{"formula": "ordered Sr0.25Ca0.75Se", "sg": "R-3m", "xc": "ML-r2SCAN+rVV10", "electron band mass [mₑ]": 0.42}
{"formula": "Bi2BS3O3", "sg": "P21/m", "xc": "ML-DFT-r2SCAN", "direction-averaged coefficient of linear thermal expansion (CLTE) at 300 K [×10⁻⁶ K⁻¹]": 13.3}
{"formula": "BaNiZn2Ga", "sg": "Imm2", "xc": "ML-DFT-r2SCAN", "G [GPa]": 19.4}
{"formula": "La3Hf3N5", "sg": "C2/m", "case": "(101) facet", "xc": "ML-DFT-r2SCAN", "WF [eV]": 2.41}